Estimated by a model fitted to DFT

Q: What does ML-r2SCAN+rVV10 give for Ni2B(110) [I4/mcm] on PdGa(111) [P213]?
A: The ideal work of separation is 3.99 J/m².

Q: What does ML-r2SCAN+rVV10 give for AgBr(100) [Fm-3m] on BaCu2O2(001) [I41/amd]?
A: The ideal work of separation is 0.94 J/m².

Q: What does ML-r2SCAN+rVV10 give for InPO4(011) [Cmcm] on Ta3I7(001) [Cmce]?
A: The ideal work of separation is 0.17 J/m².

Task: estimate the ML-r2SCAN+rVV10 result for InGaP2(112) [P-4m2] [zincblende (110)] on CsHgF3(110) [Pm-3m].
Answer: ideal work of separation 1.35 J/m²

Task: estimate the ML-r2SCAN+rVV10 result for the LaGaO3(120) (orthorhombic perovskite structure)/NiAl(110) interface (remark: this method failed a lab check: a work of adhesion's change between two substrates).
Answer: ideal work of separation 0.99 J/m²

Q: What does ML-r2SCAN+rVV10 give for CaTi2O4(001) [Cmcm] on Ag(111) [Fm-3m]?
A: The ideal work of separation is 1.58 J/m².

Task: estimate the ML-r2SCAN+rVV10 result for Sc3InN(110) [Pm-3m] on CoGa(110) [Pm-3m].
Answer: ideal work of separation 2.3 J/m²

Task: estimate the ML-r2SCAN+rVV10 result for Fm-3m Ir(110) on Pm-3m NbRh3(110).
Answer: ideal work of separation 7.12 J/m²